Na4USe5 (I4/m) | ML-r2SCAN+rVV10 | mean electron effective mass: 11 electron masses
Cu3AuI4 (P-43m) | ML-r2SCAN+rVV10 (remark: without LO-TO splitting) | highest zone-center phonon frequency: 148 cm⁻¹
junction between In0.125Al0.625Ga0.25N and In0.0625Al0.75Ga0.1875N (substrate: GaN(0001)) | ML-HSE06 + SOC (remark: this method failed a lab check) | hole barrier from the first layer into the second: 0.1 eV
Pd(100)/ML h-BN contact | ML-r2SCAN+rVV10 with HSE06 band edges (remark: this method failed a lab check) | electron barrier: 2.9 eV